Estimated by a model fitted to DFT

ML-predicted HSE06 run on hafnon, HfSiO4, Ge_Hf substitutional defect in the first coordination shell of the Si vacancy finished: fixed-charge binding energy (q = -1) = 0.84 eV
surrogate HSE06 run on C (Fd-3m), B_C-V_C complex finished: energy gain upon B_C(-1) + v_C(+1) → B_C–v_C(0) = 3.13 eV
ML-estimated HSE06 run on monoclinic Ga2O3, nearest-neighbour pair of Mo at a site normally held by Ga and the In-on-Ga substitution finished: binding energy (Fermi level at the host's own trapped hole's level) = -0.08 eV
surrogate HSE06 run on zinc-blende SiGe, nearest-neighbour configuration of a vacancy on the Si sublattice and the Na_i defect, an ordered alloy finished: charge-neutral pair binding energy = 1.49 eV
estimated HSE06 run on c-Si, first-neighbour pair formed by the B_Si substitutional defect and Pd substituting for Si finished: complex binding energy with E_F at mid-gap = 0.23 eV
ML-predicted HSE06 run on quartz-type GeO2, extra Li atom between lattice sites and an extra Li atom between lattice sites side by side finished: binding energy of the neutral pair = 2.66 eV
ML-HSE06 run on B4 ZnO, substitutional As on the Zn sublattice paired with Sn replacing a Zn atom finished: binding energy with the Fermi level at the valence band's top = -2.3 eV
ML-predicted HSE06 run on zinc-blende GaAs (F-43m), Ga_As substitution paired with interstitial Co finished: binding energy (positive if they attract) (between neutral defects) = 1.69 eV